formula; symmetry; method; result
monoclinic Ge(NH2)2F2; C2/m; ML-r2SCAN+rVV10; ν 0.290
orthorhombic LaCu2GaSi; Pmm2; ML-r²SCAN; figure of merit ρλ along the optimal transport axis 11.8 ×10⁻¹⁶ Ω m²